Q: What does ML-r2SCAN+rVV10 give for Cs6Ag8Sn12P5Se9 (R3m)?
A: The mass per unit volume is 5.63 g/cm^3.